Surrogate-model predictions

cubic Li (110)/hexagonal V2GaC (0001) | estimated r2SCAN+rVV10 | separation work 2.14 J/m^2
cubic HoMg (110)/cubic AlP (110) | estimated r2SCAN+rVV10 (remark: this method failed a lab check: work of separation) | separation work 2.22 J/m^2